Surrogate-model predictions

surrogate DFT-HSE06 run on wurtzite beryllia (P6₃mc, hexagonal), complex formed by a Re dopant on a Be site and the Fe interstitial (remark: shallow levels aren't counted) finished: transition level above valence band (+1/0) = 6 eV
ML-estimated DFT-HSE06 run on wurtzite gallium(III) nitride (P6₃mc, hexagonal), complex formed by a Cd dopant on a Ga site and a Cu dopant on a Ga site (remark: shallow levels aren't counted) finished: transition level above valence band (0/-1) = 0.66 eV
estimated DFT-HSE06 run on 4H-silicon carbide, complex formed by a F dopant on a C site and a Sn dopant on a Si site (remark: shallow levels aren't counted) finished: transition level below conduction band (+1/0) = 0.44 eV
ML-estimated DFT-HSE06 run on MgO (Fm-3m), Hf on Mg's site next to Zr on Mg's site (remark: shallow levels aren't counted) finished: transition level above valence band (+2/+1) = 5.02 eV
ML-DFT-r2SCAN run on HfO2 (P21/c), Ru migration by the interstitial mechanism, monoclinic, charge +1 finished: migration barrier = 3.11 eV
estimated DFT-HSE06 run on anatase (titania), complex formed by an As dopant on a Ti site and a C dopant on an O site (remark: shallow levels aren't counted) finished: transition level above valence band (+1/-1) = 3.29 eV
surrogate DFT-HSE06 run on diamond cubic silicon, complex formed by substitutional Ag and substitutional Se (remark: shallow levels aren't counted) finished: transition level above valence band (+1/0) = 0.42 eV
ML-estimated DFT-HSE06 run on monoclinic zirconium oxide (P2₁/c, monoclinic), complex formed by a Be dopant on a Zr site and a Mg dopant on a Zr site finished: binding energy (positive if they attract) (Be_Zr(+1) + Mg_Zr(0) → Be_Zr–Mg_Zr(+1)) = 1.23 eV